Estimated by a model fitted to DFT

formula; space group; system; method; remark; result
magnesium oxide (MgO); Fm-3m, No. 225; complex formed by Re replacing Mg and H in an interstitial position (Re_Mg–H_i); surrogate HSE06; shallow levels aren't counted; E(4+/3+) - E_VBM 1.61 eV
4H-silicon carbide; -; complex formed by Ti replacing Si and K in an interstitial position (Ti_Si–K_i); estimated HSE06; -; E_b for Ti_Si[-] + K_i[+] -> (Ti_Si–K_i)[0] (positive = bound) 0.96 eV